Properties predicted by machine learning for possibly hypothetical materials (not first-principles results):

With ML-r2SCAN+rVV10, we obtain for the (101) facet of Cs2ZnBi2O5 (space group #14) a surface energy of 0.34 J/m².

With ML-r2SCAN+rVV10, we obtain for P63/mmc Os(0001) on Pmc21 AlGaN2(010) [wurtzite (10-10)], fit 2 (remark: this method failed a lab check) a W_sep of 2.78 J/m².